Estimated by a model fitted to DFT

- Pnnm CuSe₂(010)/I4/mmm In(001) stack: ML-predicted r²SCAN+rVV10 W_sep 0.9 J/m²
- Cmcm HfSi₂(021)/R-3m CaCN₂(01-12) stack: ML-predicted r²SCAN+rVV10 (remark: this method failed a lab check: work of separation) W_sep 0.68 J/m²
- Pt(001) on top of Ru-terminated caesium chloride-structured RuSi(111): ML-predicted r²SCAN+rVV10 (remark: this method has passed no lab check, and failed one on pairs that react) W_sep 4 J/m²
- Pnnm Zr2Se(010) on P-3m1 MgCl2(0001): ML-predicted r²SCAN+rVV10 (remark: this method failed a lab check: work of separation) W_sep 0.46 J/m²
- Cmcm ScGe(001) on P-421m BaTe3(100): ML-predicted r²SCAN+rVV10 (remark: this method failed a lab check: work of separation) W_sep 1.56 J/m²
- Pm-3m MgAg(110) on I4/mmm TiAl3(112): ML-predicted r²SCAN+rVV10 W_sep 2.08 J/m²
- Fd-3m MgCu₂(111)/Pm-3m UO₃(100) stack: ML-predicted r²SCAN+rVV10 (remark: this method failed a lab check: work of separation) W_sep 2.45 J/m²
- Pmmn Ag₃Sn(001)/Cmcm ScGe₂(010) stack: ML-predicted r²SCAN+rVV10 W_sep 1.73 J/m²
- I-42d CdGeAs₂(101)/Pnnm RuSb₂(010) stack: ML-predicted r²SCAN+rVV10 W_sep 1.04 J/m²
- Cmcm SrSn(111)/Fm-3m ScAs(100) stack: ML-predicted r²SCAN+rVV10 W_sep 0.93 J/m²
- Fm-3m NdTe(100)/Pm-3m HfIr₃(100) stack: ML-predicted r²SCAN+rVV10 W_sep 3.06 J/m²
- R-3m Pt2Te3(0001) on Pn-3m SiC2N4(100): ML-predicted r²SCAN+rVV10 (remark: this method failed a lab check: work of separation) W_sep 0.31 J/m²
- Fd-3m PrPt2(100) on P63/mmc Zr(0001): ML-predicted r²SCAN+rVV10 W_sep 3.8 J/m²
- P6₃/mmc PtSn(10-10)/Pnma MoGe₂(001) stack: ML-predicted r²SCAN+rVV10 W_sep 2 J/m²
- P-3m1 HfTe2(0001) on P4/nmm LaOF(101): ML-predicted r²SCAN+rVV10 (remark: this method failed a lab check: work of separation) W_sep 0.42 J/m²
- P-6m2 ZrTe(10-11)/P4₂/mnm RuO₂(100) stack: ML-predicted r²SCAN+rVV10 W_sep 4.68 J/m²